formula	method	remark	E-modulus [GPa]
a-(Al2O3)0.398(SiO2)0.496(Ta2O5)0.105	ML-r2SCAN+rVV10	a learned potential made the glass	100
amorphous Hf84Ba16 oxide	ML-r2SCAN+rVV10	a learned potential made the glass	116
a-(Nb2O5)0.525(La2O3)0.169(HfO2)0.305	ML-r2SCAN+rVV10	a learned potential made the glass	83
a-Ba33Nb13N38H16 (2.492 g/cm3)	ML-r2SCAN+rVV10	a learned potential made the glass	61